# Predictions of a model fitted to DFT for materials that may not exist (not calculations)

rhombohedral Pb5Ge3Ti2O15 (space group R3m) / ML-r2SCAN meta-GGA / c-axis hole mass m_h,c: 2.13 m_e
Ba7Ge14XeBr44 (space group P21/c) / ML-r²SCAN+rVV10 / c-axis hole mass m_h,c: 4.7 m_e
orthorhombic K3SrSnSb3 (space group Ibam) / ML-r²SCAN+rVV10 / c-axis hole mass m_h,c: 1.03 m_e
AcIrSe3 (space group Pnma) / ML-r2SCAN meta-GGA / c-axis hole mass m_h,c: 1.27 m_e
monoclinic Mn12H9Cl2N5OZn2 (space group C2/c) / ML-r²SCAN+rVV10 / c-axis hole mass m_h,c: 5.6 m_e
KMnZn6O4F11 (space group P63) / ML-r²SCAN+U / c-axis hole mass m_h,c: 5.5 m_e
Ac6Tb2Hf3P2S17 (space group Pnma) / ML-r2SCAN meta-GGA / c-axis hole mass m_h,c: 2.58 m_e
BaZnOTe (space group R3m) / ML-r2SCAN meta-GGA / c-axis hole mass m_h,c: 3.9 m_e